Estimated by a model fitted to DFT

Interstitial K next to interstitial K in α-quartz SiO2 in P3221 was studied in ML-HSE (remark: shallow levels aren't counted), where its (+2/0) transition level above the valence band equals 5.05 eV.
Within ML-HSE, Ag on Al's site next to Mg on Al's site in theta-Al2O3 in C2/m (remark: shallow levels aren't counted) is found to have a (−2/−3) triple acceptor level above the valence band of 3.02 eV.
Within ML-HSE, the Si_Hf-Cr_i associate in monoclinic hafnium oxide in P2_1/c (remark: shallow levels aren't counted) is found to have a (+1/0) donor level above the valence band of 3.7 eV.
The Mn_Ga-N_Ga associate in alpha-gallium nitride was studied in estimated HSE (remark: shallow levels aren't counted), where its (+1/0) donor level above the valence band equals 1.26 eV.
Within ML-predicted HSE, the Ge_C-Mn_i associate in zincblende silicon carbide (remark: shallow levels aren't counted) is found to have a (+1/0) donor level above the valence band of 1.91 eV.
Within estimated HSE, the Fe_Cd-Si_Cd associate in cubic cadmium telluride (remark: shallow levels aren't counted) is found to have a (+2/0) transition level above the valence band of 1.31 eV.
Within ML-estimated HSE, the Fe_i-Na_i associate in β-silicon nitride (remark: shallow levels aren't counted) is found to have a (+2/+1) double donor level above the valence band of 2.3 eV.
Sr on Zr's site next to interstitial Cl in ZrSiO4 in I41/amd was studied in surrogate HSE (remark: shallow levels aren't counted), where its (+2/+1) double donor level above the valence band equals 0.24 eV.
Within ML-estimated HSE, the Sn_Ge-Be_i associate in zincblende Si0.5Ge0.5 (compositionally ordered alloy) (remark: shallow levels aren't counted) is found to have a (+2/0) transition level above the valence band of 0.33 eV.
Within surrogate HSE, the S_O-S_O associate in bixbyite indium oxide (remark: shallow levels aren't counted) is found to have a (+6/+4) transition level above the valence band of 0.43 eV.
Within surrogate HSE, the F_O-Se_O associate in m-zirconia (remark: shallow levels aren't counted) is found to have a (+1/0) donor level above the valence band of 4.95 eV.
Within ML-HSE, Ge on Al's site next to I on N's site in wurtzite AlN in P63mc (remark: shallow levels aren't counted) is found to have a (+1/0) donor level above the valence band of 4.83 eV.
The Al_Hf-Te_O associate in ordered Hf0.5Zr0.5O2 in Pc (compositionally ordered alloy) was studied in ML-HSE (remark: shallow levels aren't counted), where its (+3/+1) transition level above the valence band equals 1.78 eV.
Within ML-estimated HSE, the Fe_i-Na_i associate in diamond cubic silicon in Fd-3m (remark: shallow levels aren't counted) is found to have a (+2/+1) double donor level above the valence band of 0.33 eV.
Pd on Ge's site next to interstitial Na in diamond-cubic Ge in Fd-3m was studied in ML-estimated HSE (remark: shallow levels aren't counted), where its (0/−1) acceptor level above the valence band equals 0.4 eV.
The I_P-S_P associate in zincblende indium phosphide was studied in ML-predicted HSE (remark: shallow levels aren't counted), where its (+3/+1) transition level above the valence band equals 0.95 eV.
Within surrogate HSE, the N_B-Y_B associate in h-boron nitride (remark: shallow levels aren't counted) is found to have a (0/−1) acceptor level above the valence band of 4.3 eV.
W on Zn's site next to a vacancy of S in zinc-blende ZnS in F-43m was studied in ML-predicted HSE (remark: shallow levels aren't counted), where its (+2/+1) double donor level above the valence band equals 1.28 eV.
Within estimated HSE, La on Zn's site next to interstitial Zn in wurtzite ZnO in P63mc (remark: shallow levels aren't counted) is found to have a (+3/+1) transition level above the valence band of 2.25 eV.
The Al_Ca-Cr_i associate in fluorite calcium fluoride was studied in surrogate HSE (remark: shallow levels aren't counted), where its (+3/+2) triple donor level above the valence band equals 3.78 eV.
Within surrogate HSE, Ga on Ti's site next to Sr on Ti's site in rutile TiO2 in P42/mnm (remark: shallow levels aren't counted) is found to have a (0/−1) acceptor level above the valence band of 0.4 eV.
Within ML-estimated HSE, the P_Be-Na_i associate in wurtzite beryllium oxide in P6_3mc (remark: shallow levels aren't counted) is found to have a (+2/0) transition level above the valence band of 5.56 eV.